Machine-learning estimates for real and hypothetical materials:

Cs2AgICl6 (C2/m) by ML-r2SCAN+rVV10 => hole mass 0.72 m_e
vanadium fluoride (VF$_{4}$) (I4/mmm, no. 139) by ML-r2SCAN+U+rVV10 => hole mass 9.1 m_e
strontium iridium oxide (Sr$_{5}$Ir$_{2}$O$_{9}$) (P321, no. 150) by ML-DFT (r2SCAN) => hole mass 5.9 m_e
C11H21AlO6 (P-1) by ML-r2SCAN+rVV10 => hole mass 10.0 m_e
KNaWO$_{2}$F$_{4}$ (P4/nmm, no. 129) by ML-DFT (r2SCAN) => hole mass 5.8 m_e
BaCu(CO$_{3}$)F$_{2}$ (P4$_{3}$2$_{1}$2, no. 96) by ML-DFT (r2SCAN) => hole mass 7.1 m_e
C$_{19}$H$_{13}$NO (P$\bar{1}$, no. 2) by ML-DFT (r2SCAN) => hole mass 8.1 m_e
tantalum vanadium oxide (Ta$_{2}$V$_{4}$O$_{9}$) (C2/c, no. 15) by ML-DFT (r2SCAN) => hole mass 11.7 m_e
ZnCo$_{3}$H$_{8}$C$_{16}$O$_{16}$ (C2/c, no. 15) by ML-DFT (r2SCAN) => hole mass 15.5 m_e
Ta$_{3}$In$_{3}$Ga$_{2}$Ge$_{4}$S$_{19}$ (Pnma, no. 62) by ML-r2SCAN+rVV10 => hole mass 2.96 m_e
KMoO$_{3}$(OH) (R$\bar{3}$m, no. 166) by ML-DFT (r2SCAN) => hole mass 7.6 m_e
sodium lithium rhenium oxide (Na$_{4}$LiReO$_{6}$) (C2/m, no. 12) by ML-DFT (r2SCAN) => hole mass 6.6 m_e
barium thorium oxide (Ba$_{4}$Th$_{3}$O$_{10}$) (Pbca, no. 61) by ML-DFT (r2SCAN) => hole mass 5.2 m_e
AgGeClF$_{2}$ (P2$_{1}$/m, no. 11) by ML-DFT (r2SCAN) => hole mass 1.86 m_e
KAuC2 (P4/mmm) by ML-DFT (r2SCAN) => hole mass 0.81 m_e
Ba21Sr3Si8Se40 (Pnma) by ML-r2SCAN+rVV10 => hole mass 4.5 m_e
HfSc$_{7}$CN$_{2}$Cl$_{14}$ (Cc, no. 9) by ML-DFT (r2SCAN) => hole mass 14.0 m_e
C3H10Np2O2 (Pna21) by ML-r2SCAN+rVV10 => hole mass 24.0 m_e
LiB(SH)$_{4}$ (Pbca, no. 61) by ML-DFT (r2SCAN) => hole mass 2.98 m_e
silver magnesium tin selenide (Ag$_{2}$MgSnSe$_{4}$) (I$\bar{4}$, no. 82) by ML-DFT (r2SCAN) => hole mass 0.89 m_e
Ca$_{5}$Cu$_{6}$Bi$_{3}$Mo$_{2}$O$_{24}$ (P1, no. 1) by ML-r2SCAN+U => hole mass 4.5 m_e
BaTm2Te4 (Pnma) by ML-r2SCAN+rVV10 => hole mass 0.50 m_e
lithium zirconium antimonide (Li$_{11}$ZrSb$_{5}$) (Cm, no. 8) by ML-DFT (r2SCAN) => hole mass 0.44 m_e
TeO$_{3}$ (P$\bar{4}$2$_{1}$m, no. 113) by ML-DFT (r2SCAN) => hole mass 3.7 m_e